Learned estimates of DFT results for real and hypothetical materials (not first-principles results).

- Cu3S4V in #215: ML-r²SCAN static dielectric constant 7.0